Neural-network predictions for possibly hypothetical materials (not simulated directly):

Ac6CoSi2SnS17 [P3] by ML-r2SCAN (remark: without LO-TO splitting) => highest zone-center phonon frequency 554 cm⁻¹
Ba2Al6O11 [Pnnm] by ML-HSE06 => estimated band gap 5.97 eV
Ba4Hf3O10 [I4/mmm], substitutional Yb on the Ba site by ML-HSE06 (remark: further charges may be stable) => transition level above valence band (+1/0) 3.31 eV
NbScTiPd4P4 [Pm] by ML-r2SCAN => formation energy -0.94 eV per atom